At the ML-r²SCAN+rVV10 level, PbLaF$_5$ [P1, triclinic] (remark: without LO-TO splitting) shows a maximum zone-center phonon frequency (no LO-TO splitting) of 420 cm-1.

At the ML-r²SCANh level, Be6Zn6Se8S5 [P-1] (remark: without LO-TO splitting) shows a maximum zone-center phonon frequency (no LO-TO splitting) of 610 cm-1.

According to ML-r²SCAN+rVV10, LaMnBeAsO$_7$ [P2$_1$2$_1$2, orthorhombic] (remark: without LO-TO splitting) has a maximum zone-center phonon frequency (no LO-TO splitting) of 933 cm-1.

At the ML-r²SCAN level, Nb2MnC [P63/mmc] (remark: without LO-TO splitting) shows a maximum zone-center phonon frequency (no LO-TO splitting) of 651 cm-1.

According to ML-r²SCAN, C$_{20}$H$_{10}$O$_2$ [C2/c, monoclinic] (remark: without LO-TO splitting) has a maximum zone-center phonon frequency (no LO-TO splitting) of 3160 cm-1.

At the ML-r²SCAN+U level, Cs$_2$Mo$_2$O$_7$ [Cc, monoclinic] (remark: without LO-TO splitting) shows a maximum zone-center phonon frequency (no LO-TO splitting) of 962 cm-1.

According to ML-r²SCAN+U, Al$_2$NiMnO$_6$ [P2$_1$/c, monoclinic] (remark: without LO-TO splitting) has a maximum zone-center phonon frequency (no LO-TO splitting) of 786 cm-1.

At the ML-r²SCANh level, Ca$_5$GeP$_2$ [C2, monoclinic] (remark: without LO-TO splitting) shows a maximum zone-center phonon frequency (no LO-TO splitting) of 300 cm-1.

According to ML-r²SCAN+U, BiSbO$_4$ [Pnma, orthorhombic] (remark: without LO-TO splitting) has a maximum zone-center phonon frequency (no LO-TO splitting) of 770 cm-1.

According to ML-PBE0, Ba$_2$SiO$_3$(SnN$_2$) [P-62m, hexagonal] (remark: without LO-TO splitting) has a maximum zone-center phonon frequency (no LO-TO splitting) of 1027 cm-1.

According to ML-r²SCAN, Y$_2$TeSe$_2$ [Pnma, orthorhombic] (remark: without LO-TO splitting) has a maximum zone-center phonon frequency (no LO-TO splitting) of 225 cm-1.

At the ML-r²SCAN+U level, FeSc$_2$PuO$_8$ [C2/m, monoclinic] (remark: without LO-TO splitting) shows a maximum zone-center phonon frequency (no LO-TO splitting) of 741 cm-1.

According to ML-r²SCAN, K$_4$B$_3$Si$_3$O$_{12}$Cl [P-43n, cubic] (remark: without LO-TO splitting) has a maximum zone-center phonon frequency (no LO-TO splitting) of 1211 cm-1.

According to ML-r²SCAN, Ra$_3$V$_2$O$_6$ [C2/c, monoclinic] (remark: without LO-TO splitting) has a maximum zone-center phonon frequency (no LO-TO splitting) of 697 cm-1.

According to ML-r²SCAN+rVV10, Y$_2$Mg$_2$ScInSe$_8$ [P2$_1$/m, monoclinic] (remark: without LO-TO splitting) has a maximum zone-center phonon frequency (no LO-TO splitting) of 306 cm-1.

According to ML-r²SCAN, LiTa3O8 [P21/c] (remark: without LO-TO splitting) has a maximum zone-center phonon frequency (no LO-TO splitting) of 934 cm-1.

At the ML-r²SCAN+U level, CaU$_6$Pa$_2$Ni$_3$O$_{24}$ [Pmc2$_1$, orthorhombic] (remark: without LO-TO splitting) shows a maximum zone-center phonon frequency (no LO-TO splitting) of 779 cm-1.

At the ML-r²SCAN level, Sr$_2$Al(SiO$_3$)F$_5$ [P2$_1$/c, monoclinic] (remark: without LO-TO splitting) shows a maximum zone-center phonon frequency (no LO-TO splitting) of 1004 cm-1.

At the ML-r²SCANh level, CaMg$_7$Zn$_{16}$As$_{16}$ [C2/m, monoclinic] (remark: without LO-TO splitting) shows a maximum zone-center phonon frequency (no LO-TO splitting) of 291 cm-1.

According to ML-r²SCAN+rVV10, Ca$_5$Tl$_4$ [Cmce, orthorhombic] (remark: without LO-TO splitting) has a maximum zone-center phonon frequency (no LO-TO splitting) of 182 cm-1.

According to ML-r²SCAN, CrPO$_4$ [P-1, triclinic] (remark: without LO-TO splitting) has a maximum zone-center phonon frequency (no LO-TO splitting) of 1182 cm-1.

At the ML-r²SCAN+U level, Zn$_2$GeSeO$_6$ [C2/c, monoclinic] (remark: without LO-TO splitting) shows a maximum zone-center phonon frequency (no LO-TO splitting) of 824 cm-1.

According to ML-r²SCANh, SrBiO(BO$_3$) [P2$_1$/c, monoclinic] (remark: without LO-TO splitting) has a maximum zone-center phonon frequency (no LO-TO splitting) of 1342 cm-1.

At the ML-r²SCAN level, ZnIn2O4 [P4122] (remark: without LO-TO splitting) shows a maximum zone-center phonon frequency (no LO-TO splitting) of 624 cm-1.